Machine-learning estimates for real and hypothetical materials (not first-principles results):

Compound & Space group & System & Theory & Remark & Result \\
\hline
Al(001) on Y2O3(110) (bixbyite structure) & - & - & ML-r2SCAN+rVV10 & this method failed a lab check & W$_{sep}$ 1.26 J/m2 \\
Ga1 Nb1 Rh2 & P4/mmm & - & ML-r²SCAN & - & shear modulus 105 GPa \\
C$_{32}$H$_{32}$N$_{6}$O$_{2}$ & P$\bar{1}$ & - & ML-r²SCAN & - & isotopically pure average lattice thermal conductivity at 300 K (r2SCAN, BTE) 1.67 W/m·K \\
amorphous Si73Zr21B6 oxide & - & - & ML-r2SCAN+rVV10 & a learned potential made the glass & modulus of elasticity in tension 64 GPa \\
amorphous Al$_{2}$O$_{3}$-SiO$_{2}$-Y$_{2}$O$_{3}$ (molar ratio 33.6:60.1:6.3) & - & - & ML-r²SCAN & a learned potential made the glass & formation energy E$_{f}$ -3.09 eV per atom \\
crystalline Ti$_{3}$ZrN$_{4}$/amorphous HfSiO$_{4}$ interface & - & - & ML-r²SCAN & a learned potential made the glass; this method failed a lab check & effective workfunction Φ$_{eff}$ 3.84 eV \\
Ba3 Mo1 O9 Sc2 & P$\bar{3}$m1 & (10$\bar{1}$1) slab, from the bulk band edges & ML-HSE06 & - & VBM depth below vacuum 5.83 eV \\
Ir & Im$\bar{3}$m & Ru at infinite dilution & ML-r²SCAN & - & heat of solution ΔH$_{sol}$ from the pure element -0.12 eV \\
Ga1 Ni1 Pt1 Sc1 & P$\bar{3}$m1 & (0001) slab & ML-r2SCAN+rVV10 & - & E$_{vac}$ − E$_{F}$ 3.92 eV \\
Cs1 Na2 O4 P1 & P2$_{1}$/c & - & ML-r²SCAN & - & high-frequency dielectric constant 2.42 \\
In$_{x}$Ga$_{1-x}$As (x = 0.8125)–In$_{0.0625}$Al$_{0.9375}$P$_{0.9375}$Sb$_{0.0625}$ heterointerface, (001) orientation, at the in-plane lattice constant of GaSb & - & - & ML-HSE06 + SOC & this method failed a lab check & ΔE$_{c}$ (second layer relative to the first layer) 0.55 eV \\
Bi8 La1 O24 Rh4 Y3 & P$\bar{1}$ & - & ML-r²SCAN & - & ε$_{s}$ 37.6 \\
Pt2 Sc2 Sn1 Te1 & I$\bar{4}$2d & - & ML-r²SCAN & - & effective mass (holes) 0.48 mₑ \\
CuZn3O3 & P4/nmm & (111) surface & ML-r²SCAN & - & γ$_{surf}$ 0.77 J/m2 \\
Br3 Cr1 Tl1 & Pnma & (201) slab, from the bulk band edges & ML-HSE06 & - & VBM depth below vacuum 6.02 eV \\
Cd2 Mg2 Se3 Te1 & C2 & - & ML-HSEsol & - & ε$_{s}$ 8.0 \\